Surrogate-model predictions

1. tetragonal CuInS₂(103)/cubic AlP(110) junction: ML-predicted r2SCAN+rVV10 work of separation per unit area 1.15 J/m2
2. cubic LaS(100)/monoclinic CuAl(001) junction: ML-predicted r2SCAN+rVV10 work of separation per unit area 1.78 J/m2
3. D0a Cu₃Al(021)/orthorhombic InOF(100) junction: ML-predicted r2SCAN+rVV10 (remark: this method failed a lab check: work of separation) work of separation per unit area 2.16 J/m2
4. orthorhombic Zn₂SnO₄(100) [spinel (110)]/cubic PbSe(110) junction: ML-predicted r2SCAN+rVV10 work of separation per unit area 1.22 J/m2
5. CsCl-type ErMg(110)/rhombohedral LaAlO₃(101̄4) junction: ML-predicted r2SCAN+rVV10 (remark: this method failed a lab check: work of separation) work of separation per unit area 2.45 J/m2
6. orthorhombic IrSi(010)/body-centered cubic Mo(110) junction: ML-predicted r2SCAN+rVV10 work of separation per unit area 4.49 J/m2
7. Ca-terminated CaSnO₃(010) covered by Sc(0001): ML-predicted r2SCAN+rVV10 (remark: this method failed a lab check: a work of adhesion's change between two substrates) interface separation energy 1.9 J/m2
8. hexagonal Ti₂InN(0001)/cubic PrB₆(111) junction: ML-predicted r2SCAN+rVV10 work of separation per unit area 4.12 J/m2
9. cubic KMgF₃(100)/cubic CaTe(100) junction: ML-predicted r2SCAN+rVV10 work of separation per unit area 0.45 J/m2
10. NaCl-type InTe(100)/orthorhombic Hf₃AlN(010) junction: ML-predicted r2SCAN+rVV10 work of separation per unit area 2.52 J/m2
11. hexagonal YB₂(112̄0)/tetragonal CuGaSe₂(110) junction: ML-predicted r2SCAN+rVV10 (remark: this method failed a lab check: work of separation) work of separation per unit area 2.05 J/m2
12. cubic Pd₁₆S₇(110)/tetragonal Ta₃B₂(110) junction: ML-predicted r2SCAN+rVV10 work of separation per unit area 4.31 J/m2
13. WO₂(111) covered by Li(110): ML-predicted r2SCAN+rVV10 (remark: this method has passed no lab check, and failed one on pairs that react) interface separation energy 1.9 J/m2
14. P63/mmc Mg(0001) on P-3m1 Ni2In3(10-10): ML-predicted r2SCAN+rVV10 work of separation per unit area 2.02 J/m2
15. tetragonal MoO₂(001)/Cu3Au-type NbIr₃(100) junction: ML-predicted r2SCAN+rVV10 work of separation per unit area 2.96 J/m2
16. cubic SrTiO₃(110)/orthorhombic Bi₂S₃(100) junction: ML-predicted r2SCAN+rVV10 work of separation per unit area 0.66 J/m2